Estimated by a model fitted to DFT

* cubic BN, nearest-neighbor pair of an extra, interstitial Cu atom and a Cr interstitial: estimated HSE06 binding energy (positive if they attract) (Cr_i(+2) + Cu_i(+2) → Cr_i–Cu_i(+4)) -1.78 eV
* monoclinic HfO2, Sc on Hf's site next to Ta on Hf's site: estimated HSE06 energy lowering upon pairing, Sc_Hf(0) + Ta_Hf(+1) → Sc_Hf–Ta_Hf(+1) 0.07 eV
* A-La2O3, Sn_La-Zr_La complex: ML-HSE06 binding energy (positive if they attract) (Fermi level at mid-gap) 0.28 eV
* β-Si3N4, Ca atom occupying a Si site next to a V_N vacancy: surrogate HSE06 energy gain upon Ca_Si(-2) + v_N(+1) → Ca_Si–v_N(-1) 3.73 eV
* anatase TiO2, interstitial C atom adjacent to the Cu interstitial: ML-HSE06 binding energy (positive if they attract) (C_i(+2) + Cu_i(+1) → C_i–Cu_i(+3)) 0.25 eV
* β-Ga2O3, nearest-neighbour configuration of the Sr-on-Ga substitution and Mo substituting for Ga: surrogate HSE06 association energy for Mo_Ga(+1) + Sr_Ga(-1) → Mo_Ga–Sr_Ga(0) 0.51 eV
* crystalline InGaZnO4, with Ga and Zn ordered in rows, 1NN complex of substitutional As on the Zn site with Ta occupying one Ga site: ML-HSE06 binding energy (positive if they attract) (As_Zn(+1) + Ta_Ga(+2) + 2 e⁻ → As_Zn–Ta_Ga(+1)) -0.18 eV
* bulk 2H-WSe2, Ta on the W sublattice adjacent to substitutional Hf on the W site: ML-estimated HSE06 binding energy for E_F pinned at mid-gap -0.63 eV
* wurtzite AlN, substitutional Ti on the Al site next to a single Mo atom replacing Al: surrogate HSE06 binding energy (attraction positive) for Mo_Al(+3) + Ti_Al(+1) → Mo_Al–Ti_Al(+4) -1.71 eV
* cubic diamond (C), one N atom in place of a host C atom paired with Te at a site normally held by C at nearest-neighbour distance: ML-HSE06 binding energy (positive if they attract) (N_C(0) + Te_C(0) → N_C–Te_C(0)) 2.58 eV
* wurtzite GaN, nearest-neighbour configuration of the O-on-N substitution and Na substituting for Ga: surrogate HSE06 binding energy of the pair in charge state 0 1.45 eV
* SiGe, ordered as zinc blende (the real alloy is random), one C atom in place of a host Si atom and a single Na interstitial on neighbouring sites: ML-predicted HSE06 binding energy at E_F = the conduction band's bottom 0.03 eV
* diamond cubic Si in Fd-3m, 1NN complex of a single Mn interstitial with interstitial Li: surrogate HSE06 binding energy, neutral complex from neutral partners 0.49 eV
* α-Al2O3, S on O's site next to interstitial Na: ML-HSE06 binding energy of the pair in charge state +2 -0.13 eV
* monoclinic ZrO2, Si_O-Si_Zr pair: ML-HSE06 complex binding energy, Si_O(-2) + Si_Zr(0) → Si_O–Si_Zr(-2) 1.82 eV
* α-Ge, nickel atom at an interstitial site beside a Be_Ge substitution: ML-estimated HSE06 E_B (neutral) 0.76 eV
* bixbyite Y2O3, nearest-neighbor pair of N at an O site and Mn replacing an Y atom: estimated HSE06 energy gain upon Mn_Y(-1) + N_O(-1) → Mn_Y–N_O(-2) -0.01 eV
* bulk 2H-MoS2, Li on the Mo site next to Zn at a Mo site: ML-HSE06 complex binding energy for total charge -3 0.33 eV
* wurtzite ZnO in P63mc, interstitial K beside Mg substituting for Zn: ML-HSE06 binding energy at E_F = the conduction band's bottom 0.05 eV
* zinc-blende GaAs, one K atom in place of a host Ga atom with substitutional P on the Ga site as its nearest neighbour: estimated HSE06 stabilization energy of the pair in K_Ga(-2) + P_Ga(0) → K_Ga–P_Ga(-2) 0.54 eV
* wurtzite BeO, B on Be's site next to interstitial Cu: surrogate HSE06 binding energy (positive if they attract) (between neutral defects) 3.79 eV
* orthorhombic Si2N2O, Hf on Si's site next to Hf on Si's site: ML-estimated HSE06 binding energy for Hf_Si(-1) + Hf_Si(0) → Hf_Si–Hf_Si(-1) 0.56 eV
* zinc-blende BAs, one W atom in place of a host B atom paired with the Sc-on-B substitution at nearest-neighbour distance: ML-predicted HSE06 E_B (neutral) 0.19 eV
* alpha-quartz SiO2 in P3221, iodine in place of one oxygen atom beside carbon at an oxygen site: estimated HSE06 stabilization energy of the pair in C_O(+1) + I_O(+1) → C_O–I_O(+2) 1.01 eV
* alpha-quartz GeO2, substitutional Al on the Ge sublattice paired with a P atom occupying an O site: surrogate HSE06 binding energy of the pair in charge state +4 4.36 eV
* 3C-SiC in F-43m, extra, interstitial Cl atom beside Bi on the Si site: surrogate HSE06 complex binding energy for total charge 0 0.68 eV
* zinc-blende InP, complex of an Al atom occupying an In site and an extra, interstitial C atom: ML-HSE06 binding energy in the neutral charge state 0.49 eV
* CuAu-type InGaAs2, Sn on In's site next to Sr on In's site, an ordered alloy: ML-predicted HSE06 neutral-state association energy 0.89 eV
* rock-salt MgO, B_Mg-Fe_Mg complex: ML-predicted HSE06 defect-pair binding energy for B_Mg(0) + Fe_Mg(0) → B_Mg–Fe_Mg(0) 1.05 eV
* cubic GaSb, nearest-neighbour pair of one In atom in place of a host Ga atom and Al substituting for Ga: surrogate HSE06 complex binding energy, Al_Ga(0) + In_Ga(0) → Al_Ga–In_Ga(0) -0.01 eV
* zinc-blende ZnSe in F-43m, Nb_Zn-O_Se pair: surrogate HSE06 binding energy (attraction positive) for Nb_Zn(+1) + O_Se(0) → Nb_Zn–O_Se(+1) 0.27 eV
* bixbyite Sc2O3, substitutional C on the Sc site paired with substitutional Ca on the Sc site at nearest-neighbour distance: ML-estimated HSE06 pair binding energy (C_Sc(+1) + Ca_Sc(-1) → C_Sc–Ca_Sc(0)) 0.74 eV